tetragonal ZnF$_2$(100) on cubic C(111), coincidence cell 4 by ML-r2SCAN+rVV10 (remark: this method failed a lab check) → work per unit area to separate the interface into two free surfaces 1.9 J/m^2